Rough figures, taken from calculations and perturbed at random

approximate HSE06 run on monoclinic O2Zr (space group P2_1/c, monoclinic), (F_O–V_Zr) defect complex (remark: the host may rearrange around F_O–v_Zr(+1); the host may rearrange around F_O–v_Zr(0); F_O–v_Zr can rearrange into a lower defect) finished: (+1/0) charge transition level above the VBM = 1.43 eV
approximate HSE06 run on cubic In2O3, (Mg_In–N_O) defect complex finished: (+2/+1) charge transition level above the VBM = 2.06 eV
approximate HSE06 run on AlAs, (V_Al–V_As) defect complex finished: (+2/+1) charge transition level above the VBM = 0.18 eV
approximate HSE06 run on theta-Al2O3, (Ga_Al–Ga_Al) defect complex (remark: some electrons of Ga_Al–Ga_Al(-2) may be the host's own; the host may rearrange around Ga_Al–Ga_Al(-2)) finished: (0/-2) charge transition level above the VBM = 6.54 eV
approximate HSE06 run on 2H-MoS2 (space group P6_3/mmc, hexagonal), (Cl_S–F_S) defect complex finished: (0/-1) charge transition level above the VBM = 1.38 eV
approximate HSE06 run on hexagonal La2O3, (Ge_La–O_i) defect complex finished: (+1/-1) charge transition level above the VBM = 1.84 eV
approximate HSE06 run on tungstenite (S2W) (space group P6_3/mmc, hexagonal), (Mo_W–H_i) defect complex finished: (0/-1) charge transition level above the VBM = 1.22 eV
approximate HSE06 run on InGaZnO4 (space group P2/m), F on O's site next to interstitial F, an ordered alloy finished: (+1/0) charge transition level above the VBM = -0.02 eV